monoclinic arsenious oxide in P2_1/c, no. 14; ML-r2SCAN meta-GGA; ε_elec from r2SCAN: 3.76